Approximate values from a learned model (not simulated directly).

orthorhombic InGaSeS2 in Cmc2_1, No. 36, carriers: electrons
functional: ML-HSE06 with spin-orbit coupling where it matters, over all directions
CBM effective mass: 0.242 m0